Estimates for ideal, clean interfaces

Formula  Functional  Remark  W$_{sep}$ [J m⁻²]
Fm-3m TbN(100) on Pnma BeAl2O4(101)  ML-predicted r2SCAN+rVV10  -  1.87
cubic TiRu (100)/hexagonal SrPd$_{5}$ (10-10) junction  ML-predicted r2SCAN+rVV10  -  5.03
cubic SrMnO$_{3}$ (100)/rhombohedral PrAlO$_{3}$ (01-12) junction  ML-predicted r2SCAN+rVV10  -  2.45
cubic Cu$_{3}$VSe$_{4}$ (100)/orthorhombic FeP$_{2}$ (101) junction  ML-predicted r2SCAN+rVV10  -  1.23
Ce(111) on C(001) (diamond structure)  ML-predicted r2SCAN+rVV10  this method failed its lab check  3.73
Pm-3m LaPd3(100) on Fm-3m LiF(100)  ML-predicted r2SCAN+rVV10  this method failed a lab check: work of separation  0.53
cubic Al (110)/hexagonal Er (10-11) junction  ML-predicted r2SCAN+rVV10  -  2.67
orthorhombic TaNi$_{3}$ (001)/tetragonal Hf$_{2}$Ge (101) junction  ML-predicted r2SCAN+rVV10  -  4.15
Pm-3m PrCd(111) on R-3m Ba3P2O8(0001)  ML-predicted r2SCAN+rVV10  this method failed a lab check: work of separation  0.97
cubic Cs$_{2}$GeF$_{6}$ (110)/rhombohedral RbLuSe$_{2}$ (10-14) junction  ML-predicted r2SCAN+rVV10  -  0.3
Ag (001)/TiAl-terminated Ti$_{3}$AlC (111) (antiperovskite type) interface  ML-predicted r2SCAN+rVV10  this method has passed no lab check, and failed one on pairs that react  2.83
tetragonal Nb$_{5}$Te$_{4}$ (110)/cubic HoTl (100) junction  ML-predicted r2SCAN+rVV10  -  1.79
I4/mmm Bi2O2Se(112) on P4/mmm K2PtCl4(201)  ML-predicted r2SCAN+rVV10  -  0.38
hexagonal Hf$_{2}$S (10-12)/cubic MgAg (100) junction  ML-predicted r2SCAN+rVV10  -  2.75
I4/mcm Ta5Si3(110) on Cmcm CrB(021)  ML-predicted r2SCAN+rVV10  -  5.46
orthorhombic Nb$_{2}$C (100)/cubic SrHg (100) junction  ML-predicted r2SCAN+rVV10  -  2.21
tetragonal InGaAs$_{2}$ (001) [zincblende (100)]/cubic Mg$_{2}$Sn (111) junction  ML-predicted r2SCAN+rVV10  -  1.02
orthorhombic Cu$_{2}$SnTe$_{3}$ (010)/orthorhombic LaLuO$_{3}$ (100) junction  ML-predicted r2SCAN+rVV10  this method failed a lab check: work of separation  0.94
cubic Nb$_{3}$Pt (100)/hexagonal Hf (0001) junction  ML-predicted r2SCAN+rVV10  -  4.49
tetragonal CoSn$_{2}$ (101)/trigonal Ta$_{2}$C (10-10) junction  ML-predicted r2SCAN+rVV10  -  3.75
Pm-3m Ni3Ge(110) on I-43d Bi4Si3O12(100)  ML-predicted r2SCAN+rVV10  this method failed a lab check: work of separation  1.61
cubic Ta (110)/monoclinic YNbO$_{4}$ (010) junction  ML-predicted r2SCAN+rVV10  this method failed a lab check: work of separation  1.75
P63/mmc TaS2(0001) on Pm-3m ThRh3(100)  ML-predicted r2SCAN+rVV10  -  2.65
Ccce AuSn4(001) on R-3m CuInO2(01-12)  ML-predicted r2SCAN+rVV10  this method failed a lab check: work of separation  0.84
monoclinic Pd$_{5}$B$_{2}$ (100)/orthorhombic TlAgTe (100) junction  ML-predicted r2SCAN+rVV10  this method failed a lab check: work of separation  1.68
tetragonal Ni$_{3}$P (110)/W (110) (Pm-3n) junction  ML-predicted r2SCAN+rVV10  -  4.44
cubic NbN (100)/cubic Th (100) junction  ML-predicted r2SCAN+rVV10  -  2.6
tetragonal Gd$_{2}$BiO$_{2}$ (001)/W (110) (Im-3m) junction  ML-predicted r2SCAN+rVV10  -  3.53
Pnma Pt2Ge3(100) on Pm-3m HoRh(110)  ML-predicted r2SCAN+rVV10  -  3.06
cubic SrS (100)/tetragonal ZnIn$_{2}$Te$_{4}$ (100) junction  ML-predicted r2SCAN+rVV10  -  0.31
hexagonal Mo$_{2}$GaC (0001)/hexagonal Ti$_{2}$AlN (0001) junction  ML-predicted r2SCAN+rVV10  -  6.38
cubic Rh$_{2}$P (111)/hexagonal LaCu$_{2}$ (0001) junction  ML-predicted r2SCAN+rVV10  -  2.69